1. InLa4N5Se4Ti2 (C2/c, #15): ML-r²SCAN m_e* 1.45 m_0
2. MgAlPS (R3m), carriers: both: ML-HSE06 with spin-orbit coupling where it matters m_e* 0.38 m_0
3. Tl3La2CeTe6 (thallium lanthanum cerium telluride) (C2/m, #12): ML-r²SCAN+rVV10 m_e* 9.8 m_0
4. Bi2NiHfO6 (bismuth nickel hafnium oxide) (P21/c, #14): ML-r²SCAN+U m_e* 1.07 m_0
5. AsNO (C2/m, #12): ML-r²SCAN m_e* 0.65 m_0
6. Tl2CeCl6 (thallium cerium chloride) (C2/m, #12): ML-r²SCAN+rVV10 m_e* 40 m_0
7. Ag3Ge2NaO10Zr2 (P21/c, #14): ML-r²SCAN m_e* 0.47 m_0
8. N2SSr2 (C2/c, #15): ML-r²SCAN m_e* 1.06 m_0
9. C6H7N3O2 (P21/c, #14): ML-r²SCAN+rVV10 m_e* 5.4 m_0
10. Ba2TeF2 (I4/mmm): ML-r²SCAN+rVV10 m_e* 0.88 m_0
11. NaZr6H33C16N10O13 (P-1, #2): ML-r²SCAN+rVV10 m_e* 16.2 m_0
12. Zr3Mo4Se14 (zirconium molybdenum selenide) (P312, #149): ML-r²SCAN+rVV10 m_e* 1.45 m_0
13. C30H32Sb6O2 (P-1, #2): ML-r²SCAN+rVV10 m_e* 1.94 m_0
14. Rb2NaMoF6 (Fm-3m): ML-r²SCAN+U m_e* 0.64 m_0
15. BrCaCuH3O3 (P21/m, #11): ML-r²SCAN+rVV10 m_e* 10.1 m_0
16. SmMn4O8 (samarium manganese oxide) (C2, #5): ML-r²SCAN+U m_e* 2.42 m_0
17. Rb(HF)2(AsF6) (C2/m): ML-r²SCAN m_e* 0.96 m_0
18. Ca2TiTaO6 (calcium titanium tantalum oxide) (C2/m, #12): ML-r²SCAN+U m_e* 0.87 m_0
19. Na2FeLaF8 (sodium iron lanthanum fluoride) (Pmmm, #47): ML-r²SCAN m_e* 35 m_0
20. CsK2AgO2 (cesium potassium silver oxide) (I-42m, #121): ML-r²SCAN m_e* 0.85 m_0
21. AgB2F8Rb (P-31m, #162): ML-r²SCAN m_e* 0.73 m_0
22. Ca2MgO3 (Immm): ML-r²SCAN m_e* 0.58 m_0
23. Y2Sc2TePtSe6 (P21/c): ML-r²SCAN+rVV10 m_e* 0.90 m_0
24. K2Y2ZrSe6 (potassium yttrium zirconium selenide) (C2/m, #12): ML-r²SCAN+rVV10 m_e* 0.76 m_0